Compound  Symmetry  Theory  Formation energy per atom [eV/atom]
NaGaSiO<sub>4</sub>  R3  ML-r2SCANh  -2.6